Estimates, from a fitted model

ML-estimated formation energy [eV/atom]:
FeSn$_3$ | -0.02
Hg$_3$RuI$_9$ | -0.27
Cs$_2$CdF$_4$ (I4/mmm, tetragonal) | -2.77
La$_3$Sb | -0.77
Gd$_2$C$_2$O$_7$ | -2.76
R-3m BCH | -0.24
AgHF2 | -1.38
YFe3(BO3)4 | -2.47
Ta$_7$As$_3$ | -0.47
PtMn$_2$ | -0.39
Hf$_2$As$_2$Se | -1.18
AsH$_8$O$_8$ | -1.01
LiZn$_7$P$_5$ | -0.41
Ca$_2$O$_3$ | -2.68
P$_2$CuO$_4$ (Fd$\bar{3}$m, cubic) | -1.82
La$_6$N (P$\bar{3}$1m, trigonal) | -0.50